{"formula": "Li3Mg5GeSb3", "sg": "#160", "case": "Mg(i) diffusion, ion charge: 2, path: the easiest", "xc": "ML-r2SCAN+rVV10 on a learned potential's paths", "migration energy ΔEm [eV]": 0.6}
{"formula": "LiInTe2", "sg": "I-42d", "case": "Li migration by the interstitial mechanism, charge: 1, path: the easiest", "xc": "ML-HSE06 on a learned potential's paths", "migration energy ΔEm [eV]": 0.4}